Machine-learning estimates, not calculations

## tetragonal Sm2O2Te(101) covered by tetragonal Dy2O2Te(101)
estimated r2SCAN+rVV10 results
interfacial work of separation: 1.75 J/m²

## Be(0001) on B-ended ScB2(11−21) (aluminium diboride structure)
estimated r2SCAN+rVV10 results
remark: this method has passed no lab check, and failed one on pairs that react
interfacial work of separation: 3.71 J/m²

## rhombohedral KLaO2(10-14) covered by orthorhombic K2PtS2(011)
estimated r2SCAN+rVV10 results
interfacial work of separation: 0.42 J/m²

## P63/mmc Be(0001) on F-43m CuCl(110)
estimated r2SCAN+rVV10 results
remark: this method failed a lab check: work of separation
interfacial work of separation: 1.03 J/m²

## trigonal SrMg2As2(10-11) covered by hexagonal Cr2AlC(0001)
estimated r2SCAN+rVV10 results
remark: this method failed a lab check: work of separation
interfacial work of separation: 1.83 J/m²

## tetragonal Bi2OS2(001) covered by CsCl-type LiTl(100)
estimated r2SCAN+rVV10 results
remark: this method failed a lab check: work of separation
interfacial work of separation: 0.76 J/m²

## Fm-3m CoSi2(110) on Pm-3m TbZn(110)
estimated r2SCAN+rVV10 results
interfacial work of separation: 2.99 J/m²

## trigonal Ho2O2Se(01-11) covered by rhombohedral MoB2(01-12)
estimated r2SCAN+rVV10 results
remark: this method failed a lab check: work of separation
interfacial work of separation: 1.59 J/m²

## Fm-3m Mg2Si(111) on P4/nmm SnO(001)
estimated r2SCAN+rVV10 results
interfacial work of separation: 0.5 J/m²

## P63/mmc V2AlC(0001) on P63/mmc Mo2GaC(0001)
estimated r2SCAN+rVV10 results
interfacial work of separation: 5.86 J/m²

## scheelite CaWO4(112) covered by tetragonal AgYTe2(100)
estimated r2SCAN+rVV10 results
interfacial work of separation: 0.78 J/m²

## bcc Cs(110) covered by hexagonal WB2(0001)
estimated r2SCAN+rVV10 results
interfacial work of separation: 1.19 J/m²

## monoclinic V2O5(001) covered by hexagonal Nb2GaC(0001)
estimated r2SCAN+rVV10 results
remark: this method failed a lab check: work of separation
interfacial work of separation: 3.97 J/m²

## 413 MAX phase AlTi4N3(0001) covered by hexagonal MnAs(10-10)
estimated r2SCAN+rVV10 results
interfacial work of separation: 3.12 J/m²

## zinc-blende BeTe(110) covered by tetragonal Zr5Te4(100)
estimated r2SCAN+rVV10 results
remark: this method failed a lab check: work of separation
interfacial work of separation: 0.74 J/m²

## Pnma PtGe(001) on Cmc21 Bi2GeO5(100)
estimated r2SCAN+rVV10 results
remark: this method failed a lab check: work of separation
interfacial work of separation: 1.27 J/m²